# Properties predicted by machine learning for known or invented materials (not first-principles results)

When Sc2MnCoGe4 (space group P-42m, No. 111) is calculated with ML-r2SCAN, the compression modulus is 96 GPa.